Task: estimate the ML-DFT-r2SCAN result for La2Fe (P-1).
Answer: plasma frequency 1.7 eV

Task: estimate the ML-r2SCAN with HSE06 band edges result for ZnO(10-10) with an IrSn2 overlayer (remark: this method failed a lab check).
Answer: electron barrier 0.0 eV

Q: What does ML-r2SCAN+U give for a (11-21)-oriented KFeMo2O8 surface (P-3m1) (from the bulk band edges)?
A: The ionization potential is 8.1 eV.

Task: estimate the ML-DFT-r2SCAN result for ZnO(0001) with a Mg2Au overlayer.
Answer: interface energy -3.2 J/m²